Estimated by a model fitted to DFT

## P4₂/ncm AuI (001) on R-3m Cs₂O (0001)
surrogate r2SCAN+rVV10 results
interfacial work of separation: 0.3 J/m²

## P-3m1 SrMg₂N₂ (0001) on F-43m BeSe (110)
surrogate r2SCAN+rVV10 results
interfacial work of separation: 0.4 J/m²

## P6₃/mmc Zr₂N₂S (0001) on 4H SiC (0001)A
surrogate r2SCAN+rVV10 results
interfacial work of separation: 4.2 J/m²

## Fm-3m Co₂MnGa (110) on R3m MoS₂ (0001)
surrogate r2SCAN+rVV10 results
remark: this method failed a lab check: work of separation
interfacial work of separation: 1 J/m²

## P-6m2 TaN (11-20) on Fm-3m Pb (100)
surrogate r2SCAN+rVV10 results
interfacial work of separation: 2 J/m²

## Fd-3m YRh₂ (111) on Fm-3m ThN (111)
surrogate r2SCAN+rVV10 results
interfacial work of separation: 3 J/m²

## Pm-3m NbRh₃ (111) on R-3m Bi (0001)
surrogate r2SCAN+rVV10 results
interfacial work of separation: 1.7 J/m²

## Ce (111)/Na₂O (111)
surrogate r2SCAN+rVV10 results
remark: this method failed a lab check: a work of adhesion's change between two substrates
interfacial work of separation: 1 J/m²

## Pnma Ni3B(001) on Pm-3n Mo3Ge(100)
surrogate r2SCAN+rVV10 results
interfacial work of separation: 5.1 J/m²

## F-43m SiGe (110) on R-3c LaAlO₃ (01-12)
surrogate r2SCAN+rVV10 results
interfacial work of separation: 1.2 J/m²

## Pm-3m Ti₃InN (100) on R-3m Sr₂NI (0001)
surrogate r2SCAN+rVV10 results
remark: this method failed a lab check: work of separation
interfacial work of separation: 0.3 J/m²

## P6₃/mmc Ru (0001) on I-42d ZnSnSb₂ (110)
surrogate r2SCAN+rVV10 results
remark: this method failed a lab check: work of separation
interfacial work of separation: 2.4 J/m²

## P6₃/mmc La (0001) on P6₃mc CdS (11-20)
surrogate r2SCAN+rVV10 results
remark: this method failed a lab check: work of separation
interfacial work of separation: 1.9 J/m²

## Pm-3n V3Sb(110) on I4/m Ti5Se4(100)
surrogate r2SCAN+rVV10 results
interfacial work of separation: 2.5 J/m²

## Cmcm NiB (111) on P6/mmm YCu₅ (10-10)
surrogate r2SCAN+rVV10 results
interfacial work of separation: 3.1 J/m²

## I4/mcm Ta₂B (001) on Fm-3m Mg₂Sn (111)
surrogate r2SCAN+rVV10 results
remark: this method failed a lab check: work of separation
interfacial work of separation: 1.8 J/m²